| Formula | Symmetry | Case | Theory | Thermal-conductivity-weighted median phonon lifetime [ps] |
|---|---|---|---|---|
| In₂Ga₄Ag₆Se₃S₉ | Cc, monoclinic | temp. 300 K | ML-DFT (r2SCAN) | 6.4 |
| Sr4Bi2O | I4mm | at 300 K | ML-r2SCAN+rVV10 | 11.1 |
| C₇H₈S₃ | P2₁2₁2₁, orthorhombic | temp. 300 K | ML-DFT (r2SCAN) | 5.9 |
| Li₂Zn₂O₃ | P4₃2₁2, tetragonal | temp. 300 K | ML-DFT (r2SCAN) | 27.0 |
| ZnInGaTe₂S₂ | C2, monoclinic | temp. 300 K | ML-DFT (r2SCAN) | 43 |
| CuCrTaO6 | P42nm | at 300 K | ML-r2SCAN+U | 7.0 |
| SrCaZnP2 | Cmc21 | at 300 K | ML-DFT (r2SCAN) | 9.0 |
| NiS₂O₆F₂ | P3̄, trigonal | temp. 300 K | ML-r2SCAN+U+rVV10 | 5.5 |
| K₃TaSe₃S | R3m, rhombohedral | temp. 300 K | ML-r2SCAN+rVV10 | 3.04 |
| NdInO3 | P63cm | at 300 K | ML-DFT (r2SCAN) | 42 |
| CaMg₂In₂N₄ | Cm, monoclinic | temp. 300 K | ML-DFT (r2SCAN) | 16.7 |
| SrMgCoF₆ | P3̄1c, trigonal | temp. 300 K | ML-r2SCAN+U | 7.0 |